ML estimates for materials that may not exist (not first-principles results).

ML-DFT (r2SCAN) run on largely disordered Pt3Y deposited on amorphous ZrO2 (remark: a learned potential made the glass) finished: work of separation W_sep without relaxation = 3.19 J m⁻²